Machine-learning estimates, not calculations

## monoclinic HfO2, Se_{O}–Ni_{i}
surrogate HSE06 results
binding energy (positive if they attract) (Se_O(+6) + Ni_i(+2) → Se_O–Ni_i(+8)): -2.07 eV

## wurtzite ZnO, Fe_{Zn}–Cu_{i}
surrogate HSE06 results
binding energy (positive if they attract) (Fe_Zn(0) + Cu_i(+1) → Fe_Zn–Cu_i(+1)): 0.3 eV

## θ-Al2O3 (C2/m), C_{O}–V_{O}
ML-estimated HSE06 results
binding energy (positive if they attract) (Fermi level at the conduction band's bottom): 0.55 eV

## rutile (TiO2), La_{Ti}–Mn_{Ti}
estimated HSE06 results
binding energy (positive if they attract) (La_Ti(0) + Mn_Ti(+2) → La_Ti–Mn_Ti(+2)): 0.2 eV

## h-BN, Ba_{B}–F_{N}
ML-HSE06 results
binding energy (positive if they attract) (Fermi level at the conduction band's bottom): 2.63 eV

## monoclinic ZrO2 (P21/c), Be on Zr's site next to Ta on Zr's site
ML-estimated HSE06 results
binding energy (positive if they attract) (Be_Zr(0) + Ta_Zr(+1) → Be_Zr–Ta_Zr(+1)): 0.25 eV

## hexagonal La2O3 (P-3m1), Hf on La's site next to Ta on La's site
ML-predicted HSE06 results
binding energy (positive if they attract) (Hf_La(-1) + Ta_La(0) → Hf_La–Ta_La(-1)): 0.5 eV

## w-AlN, Y_{Al}–Mn_{i}
estimated HSE06 results
binding energy (positive if they attract) (Fermi level at the conduction band's bottom): 0.59 eV

## zinc-blende GaP, B_{Ga}–V_{P}
ML-HSE06 results
binding energy (positive if they attract) (Fermi level at the valence band's top): 0.48 eV

## cubic Sc2O3 (Ia-3), Be on Sc's site next to Na on Sc's site
ML-predicted HSE06 results
binding energy (positive if they attract) (Be_Sc(-1) + Na_Sc(-2) → Be_Sc–Na_Sc(-3)): -0.19 eV

## wurtzite GaN, As_{N}–Cl_{i}
estimated HSE06 results
binding energy (positive if they attract) (As_N(0) + Cl_i(0) → As_N–Cl_i(0)): 0.25 eV

## HfZrO4 (Pc), In_{Zr}–Na_{Hf}, ordered alloy
ML-predicted HSE06 results
binding energy (positive if they attract) (Fermi level at the conduction band's bottom): -0.36 eV

## tetragonal rutile SnO2, Hf_{Sn}–N_{i}
ML-estimated HSE06 results
binding energy (positive if they attract) (Hf_Sn(0) + N_i(+3) → Hf_Sn–N_i(+3)): 0.61 eV

## beta-Ga2O3, Al_{Ga}–Na_{Ga}
ML-predicted HSE06 results
binding energy (positive if they attract) (Fermi level at the conduction band's bottom): 0.03 eV

## Si-I, Ag_{Si}–Mn_{i}
surrogate HSE06 results
binding energy (positive if they attract) (Ag_Si(-1) + Mn_i(0) → Ag_Si–Mn_i(-1)): 1.85 eV

## cubic GaAs, Al_{Ga}–B_{Ga}
ML-HSE06 results
binding energy (positive if they attract) (Fermi level at mid-gap): -0.02 eV